crystal; symmetry; theory; effective hole mass [m_e]
orthorhombic H32Pb3C22N4O17; Pnma; ML-r2SCAN+rVV10; 3.4
triclinic RbC2(As2O7)2; P-1; ML-r2SCAN; 9.3
Li4BeH6; Cc; ML-r2SCAN; 2.19
monoclinic Ba2AuH3; C2/c; ML-r2SCAN; 0.76
trigonal Ca4CdTe5; P3m1; ML-r2SCAN+rVV10; 1.35
tetragonal Cs2GaF5; P4/mmm; ML-r2SCAN+U; 6.9
monoclinic Sr2UTlGaF13; C2/m; ML-r2SCAN+U; 48
triclinic Ce4MgTi3O12; P-1; ML-r2SCAN+U; 15.0
orthorhombic CsRbPdCl4; Pmmm; ML-r2SCAN+rVV10; 6.7
Sr5SnP2S12; I222; ML-r2SCAN+rVV10; 2.00
triclinic C9H9NO4; P-1; ML-r2SCAN+rVV10; 8.3
triclinic SrCu2Si3P6O24; P-1; ML-r2SCAN; 13.3
Rb2Y3In2B3N2O8; R-3m; ML-r2SCAN; 1.81
orthorhombic K3Na2O4; Cmcm; ML-r2SCAN; 10.3
monoclinic (NH4)2HAsO4; P21/c; ML-r2SCAN+rVV10; 20.2
rhombohedral Lu6WO12; R-3; ML-r2SCAN+rVV10; 3.4